Estimates, from a fitted model

# ML-estimated volume per atom [Å³/atom]; ML-estimated elastic modulus [GPa]
Ca4P7Rh8, 15.50, 200
TbC5O8, 14.72, 38.4
Cd2TeWO7, 14.31, 69
Sr2Cu2Te2P2O13, 13.32, 91
Sr3Al2N4, 15.54, 135
CsNdZnS3, 27.9, 46.2
cesium cadmium triiodide (CsCdI3), 42.2, 17.3
Fm-3m Cs0.1Rb1.9ReCl6, 28.1, 19.7
PrAg3Bi2, 24.1, 59
PtLa2, 29.2, 49.0
I-4 Mg0.44Zn0.56Cu2SnS4, 20.2, 72
Gd3NbS2.4Te0.6O4, 17.44, 121
Sr2Nd2TiZn2O9, 13.14, 168
LiGaCs3BP2O10, 15.65, 58
TlH3C6Cl2Te, 16.56, 15.3
P21/c MgH6C2O6, 9.86, 35.5